Machine-learning estimates, not calculations

Within surrogate r2SCAN+rVV10, a Rh2P(110)/Sr2Ru3O10(100) junction is found to have a work of separation of 1.42 J m⁻².